Rough figures, taken from calculations and perturbed at random

Task: estimate the approximate hybrid DFT (HSE06) result for the C$_{\mathrm{O}}$–Ti$_{\mathrm{Al}}$ center in α-Al$_{2}$O$_{3}$ (R-3c, #167) (remark: C_O–Ti_Al(+7) may not be converged; C_O–Ti_Al(+5) may not be converged; the host may rearrange around C_O–Ti_Al(+7)).
Answer: charge-state transition level (7+/5+) under the CBM 7.8 eV

Task: estimate the approximate hybrid DFT (HSE06) result for the Si$_{\mathrm{Ga}}$–Ti$_{\mathrm{Ga}}$ center in monoclinic Ga$_{2}$O$_{3}$.
Answer: pair binding energy for neutral pair from neutral constituents (positive means attraction) 0.16 eV

Task: estimate the approximate hybrid DFT (HSE06) result for the B$_{\mathrm{Al}}$–V$_{\mathrm{N}}$ center in 2H-AlN (remark: B_Al–v_N(-3) can rearrange into a lower defect; B_Al–v_N can rearrange into a lower defect).
Answer: pair binding energy for n-type limit, E$_{F}$ = E$_{c}$ (positive means attraction) 0.68 eV

Task: estimate the approximate hybrid DFT (HSE06) result for the C$_{\mathrm{O}}$–C$_{\mathrm{O}}$ center in baddeleyite-type HfO$_{2}$ (remark: C_O–C_O(+6) may not be converged; a level of C_O–C_O may be missing).
Answer: pair binding energy for C$_{\mathrm{O}}^{•••}$ + C$_{\mathrm{O}}^{•••}$ → (C$_{\mathrm{O}}$–C$_{\mathrm{O}}$)$^{••••••}$ (positive means attraction) 2.72 eV

Task: estimate the approximate hybrid DFT (HSE06) result for the Mg$_{\mathrm{Ga}}$–Si$_{\mathrm{Ga}}$ center in alpha-GaN.
Answer: pair binding energy for Mg$_{\mathrm{Ga}}$′ + Si$_{\mathrm{Ga}}^{•}$ → (Mg$_{\mathrm{Ga}}$–Si$_{\mathrm{Ga}}$)$^{×}$ (positive means attraction) 0.33 eV

Task: estimate the approximate hybrid DFT (HSE06) result for Sb$_{\mathrm{i}}$ diffusion in zinc-blende ZnTe (+1 charge state).
Answer: 3D migration barrier 0.42 eV

Q: What does approximate hybrid DFT (HSE06) give for the Al$_{\mathrm{Sc}}$–H$_{\mathrm{i}}$ center in cubic Sc$_{2}$O$_{3}$ (remark: Al_Sc–H_i(-1) is lower with its parts further apart)?
A: The pair binding energy for Al$_{\mathrm{Sc}}^{×}$ + H$_{\mathrm{i}}$′ → (Al$_{\mathrm{Sc}}$–H$_{\mathrm{i}}$)′ (positive means attraction) is -0.29 eV.

Q: What does approximate hybrid DFT (HSE06) give for the S$_{\mathrm{P}}$–Sn$_{\mathrm{In}}$ center in ZB InP?
A: The pair binding energy for n-type limit, E$_{F}$ = E$_{c}$ (positive means attraction) is 0.3 eV.

Q: What does approximate hybrid DFT (HSE06) give for the F$_{\mathrm{O}}$–Mg$_{\mathrm{Ti}}$ center in antiferrodistortive SrTiO$_{3}$ (remark: sensitive to the host's soft mode; the perfect host can distort, which the reference lacks; the host may rearrange around Mg_Ti(0))?
A: The pair binding energy for neutral pair from neutral constituents (positive means attraction) is 2.49 eV.

Q: What does approximate hybrid DFT (HSE06) give for the C$_{\mathrm{Si}}$–Zr$_{\mathrm{Si}}$ center in α-quartz SiO$_{2}$ (P3$_{2}$21, #154)?
A: The pair binding energy for C$_{\mathrm{Si}}^{•}$ + Zr$_{\mathrm{Si}}^{×}$ → (C$_{\mathrm{Si}}$–Zr$_{\mathrm{Si}}$)$^{•}$ (positive means attraction) is 1.16 eV.

Task: estimate the approximate hybrid DFT (HSE06) result for the C$_{\mathrm{O}}$–N$_{\mathrm{O}}$ center in monoclinic ZrO$_{2}$ (remark: a level of C_O–N_O may be missing).
Answer: pair binding energy for C$_{\mathrm{O}}^{•••}$ + N$_{\mathrm{O}}$′ → (C$_{\mathrm{O}}$–N$_{\mathrm{O}}$)$^{••}$ (positive means attraction) 2.91 eV

Q: What does approximate hybrid DFT (HSE06) give for the V$_{\mathrm{Zr}}$–H$_{\mathrm{i}}$ center in HfZrO$_{4}$ (Pc, #7) (ordered alloy) (remark: the host may rearrange around v_Zr–H_i(0))?
A: The charge-state transition level (0/1-) referenced to the VBM is 1.85 eV.